Output of a DFT surrogate for real and hypothetical materials (not first-principles results)

| Formula | Symmetry | Case | Functional | Remark | Donor level (+/0) above Ev [eV] |
|---|---|---|---|---|---|
| octalithium stannate | No. 148 | interstitial O (O_i) | ML-r²SCAN with HSE06 band edges | further charges may be stable | 0.99 |
| ZrMoO5 | C2221 | Y on O's site | ML-HSE06 hybrid DFT | further charges may be stable | 3.31 |
| Lu(SeO3)F | P21/m | interstitial H | ML-r²SCAN with HSE06 band edges | further charges may be stable | 2.84 |
| ordered LiBeAs0.4P0.6 | No. 6 | interstitial P (P_i) | ML-r²SCAN+rVV10 with HSE06 band edges | further charges may be stable | 0.44 |
| CdKSb | No. 129 | Pr substituting for K (Pr_K) | ML-HSE06 hybrid DFT | further charges may be stable; 4f levels left out | 0.32 |
| HfBaP2 | No. 122 | interstitial Ba (Ba_i) | ML-r²SCAN+rVV10 with HSE06 band edges | further charges may be stable | 1.61 |
| Hg2ZnS3 | Cmc21 | Li on Zn's site | ML-r²SCAN with HSE06 band edges | further charges may be stable | 0.13 |
| gallium(II) sulfide | No. 187 | As substituting for S (As_S) | ML-HSE06 hybrid DFT | further charges may be stable | 0.14 |
| Lu3B5O12 | Ia-3d | Br on O's site | ML-HSE06 hybrid DFT | further charges may be stable | 5.88 |
| kappa-aluminum oxide | - | S substituting for O (S_O) | ML-r²SCAN with HSE06 band edges | further charges may be stable | 1.71 |
| orthorhombic zinc tantalate | - | Mo substituting for Ta (Mo_Ta) | ML-DD-RSH-CAM | further charges may be stable | 3.30 |
| orthorhombic copper zinc silicon sulfide | - | Al substituting for Zn (Al_Zn) | ML-DD-RSH-CAM | further charges may be stable | 2.91 |
| double perovskite RuLa2NaO6 | - | interstitial O (O_i) | ML-DD-RSH-CAM | further charges may be stable | 1.44 |
| molybdenum sulfide selenide | No. 160 | Br substituting for S (Br_S) | ML-r²SCAN+rVV10 with HSE06 band edges | further charges may be stable | 1.04 |
| In5TlP6 | No. 157 | O substituting for P (O_P) | ML-HSE06 hybrid DFT | further charges may be stable | 1.03 |
| CsPO2Cl2 | No. 4 | interstitial P (P_i) | ML-HSE06 hybrid DFT | further charges may be stable | 3.50 |